Surrogate-model predictions

orthorhombic SrSn(001)/orthorhombic SrZnO2(101) by ML-predicted r2SCAN+rVV10 (remark: this method failed a lab check: work of separation) → interface separation energy 1.1 J m⁻²
R-3m AgScO2(01-12) on P213 RuSi(110) by ML-predicted r2SCAN+rVV10 → interface separation energy 1.56 J m⁻²
monoclinic NdCuS2(001)/tetragonal GdVO4(100) by ML-predicted r2SCAN+rVV10 → interface separation energy 0.87 J m⁻²
Cmcm TaB(010) on Pnma PdGe(111) by ML-predicted r2SCAN+rVV10 → interface separation energy 3.86 J m⁻²
cubic Ni3Si(110)/cubic CsAu(110) by ML-predicted r2SCAN+rVV10 (remark: this method failed a lab check: work of separation) → interface separation energy 1.68 J m⁻²
cubic MgS(100)/orthorhombic GeF2(100) by ML-predicted r2SCAN+rVV10 → interface separation energy 0.46 J m⁻²
hexagonal Hf(10-10)/rhombohedral AlF3(01-12) by ML-predicted r2SCAN+rVV10 (remark: this method failed a lab check: work of separation) → interface separation energy 1.03 J m⁻²
tetragonal NbPd3(101)/cubic Pt(111) by ML-predicted r2SCAN+rVV10 → interface separation energy 5.36 J m⁻²
SiO2(101) (I-42d)/rhombohedral GaF3(0001) by ML-predicted r2SCAN+rVV10 → interface separation energy 2.75 J m⁻²
tetragonal MnGa(001)/cubic TmTl(100) by ML-predicted r2SCAN+rVV10 → interface separation energy 2.79 J m⁻²
tetragonal MoSi2(110)/trigonal AgScSe2(10-10) by ML-predicted r2SCAN+rVV10 (remark: this method failed a lab check: work of separation) → interface separation energy 1.55 J m⁻²
orthorhombic YGe3(010)/orthorhombic Nb2C(100) by ML-predicted r2SCAN+rVV10 → interface separation energy 3.28 J m⁻²
Ag(001) in contact with BaWO4(101) (scheelite structure) by ML-predicted r2SCAN+rVV10 (remark: this method failed a lab check: a work of adhesion's change between two substrates) → work of interfacial separation per unit area 0.49 J m⁻²
hexagonal Pt2Si3(10-10)/W(100) (Im-3m) by ML-predicted r2SCAN+rVV10 → interface separation energy 4.67 J m⁻²
cubic Ta(100)/tetragonal Mo2N(001) by ML-predicted r2SCAN+rVV10 → interface separation energy 4.12 J m⁻²
hexagonal CoSn(0001)/tetragonal Zr2Ni(110) by ML-predicted r2SCAN+rVV10 → interface separation energy 4.72 J m⁻²